Machine-learning estimates, not calculations

surrogate HSE06 hybrid DFT run on m-hafnium dioxide, nearest-neighbor V_O–Beᵢ pair finished: binding energy E_b for Fermi energy at mid-gap (> 0 is attractive) = -0.56 eV